# Surrogate-model predictions for materials that may not exist (not calculations)

Within ML-r2SCAN, Hf9IrZr2 [R-3m] is found to have a mean interband ε2 from 800 to 2500 nm of 46.8. Within ML-r2SCAN, Al4BaCo8O19 [P1] is found to have a Curie Weiss temperature of -26 K.